A fitted model's guesses for possibly hypothetical materials (not calculations)

ML-r2SCAN meta-GGA gives Li11Mg3O22P3W2 (P-1) (remark: without LO-TO splitting) a highest Γ-point phonon frequency of 1034 cm-1.

ML-r2SCAN+U gives CaFe4F14 (P-1) a shear modulus G of 25.7 GPa.

ML-r2SCAN meta-GGA predicts that the AgO6Sr2Tc(100) surface (P21/c) (from the bulk band edges) has an ionization potential (IP) of 5.21 eV.

ML-PBEsol+U predicts that K3Li3Mo2O9 (Fm-3m) has a static dielectric constant ε0 of 7.3.

ML-r2SCAN+rVV10 predicts that the VOsTe4 bilayer (remark: this method failed a lab check) has an interfacial work of separation of 0.373 J/m^2.

ML-r2SCAN meta-GGA predicts that the Cd2P2Sr(10-11) surface (P-3m1) has an ionization potential (IP) of 3.94 eV.

ML-r2SCAN with HSE06 band edges predicts that O vacancy in NaOSe2 (I-42d) (remark: further charges may be stable) has an ε(0/-) − Ev of 1.52 eV.

ML-r2SCAN meta-GGA gives Ca2Pd4Mg5 (Fmmm) an enthalpy of formation of -0.54 eV atom⁻¹.